* Ti3Cu3Sb4 in P4/mmm, no. 123: ML-r2SCAN+rVV10 electronic DOS at the Fermi energy 0.440 per eV per atom
* Hf2Mo2C3 in C2/m, no. 12: ML-r2SCAN electronic DOS at the Fermi energy 0.380 per eV per atom
* K4LiPa3S8 in R-3m, no. 166: ML-r2SCAN+rVV10 electronic DOS at the Fermi energy 0.458 per eV per atom
* Ni7PtGe8 in P-1, no. 2: ML-r2SCAN electronic DOS at the Fermi energy 0.293 per eV per atom
* Hf6AlSn2 in P-62m, no. 189: ML-r2SCAN electronic DOS at the Fermi energy 0.505 per eV per atom
* Y2RuSn3 in P63/mmc, no. 194: ML-r2SCAN electronic DOS at the Fermi energy 0.272 per eV per atom
* ScSn3 in P63/mmc, no. 194: ML-r2SCAN electronic DOS at the Fermi energy 0.470 per eV per atom
* Sr2Mg3Ga4Ge in P-4m2: ML-r2SCAN electronic DOS at the Fermi energy 0.323 per eV per atom
* CrZrSi in P63/mmc, no. 194: ML-r2SCAN electronic DOS at the Fermi energy 0.507 per eV per atom
* D03 TbMg3: ML-r2SCAN electronic DOS at the Fermi energy 0.424 per eV per atom
* NiPtGa2 in Pmc21, no. 26: ML-r2SCAN electronic DOS at the Fermi energy 0.285 per eV per atom
* Au8AlBi2 in Immm: ML-r2SCAN electronic DOS at the Fermi energy 0.329 per eV per atom